CrIr5Si (P4/mmm); ML-r2SCAN; vt: 3.04 km s⁻¹
SrCaIrGa (R3m); ML-r²SCAN+rVV10; vt: 1.42 km s⁻¹
Ga2B3Pd2Pt2 (P4mm); ML-r2SCAN; vt: 2.21 km s⁻¹
ZrGa11 (I4_1/amd); ML-r2SCAN; vt: 1.78 km s⁻¹
Gd9In3O2 (P-3m1); ML-r2SCAN; vt: 2.10 km s⁻¹
Au3GeS4 (I-42m); ML-r2SCAN; vt: 1.46 km s⁻¹
Pt2AuAg4 (Cmmm); ML-r2SCAN; vt: 1.74 km s⁻¹
Mg5InMo7O18 (P1); ML-r²SCAN+U; vt: 3.06 km s⁻¹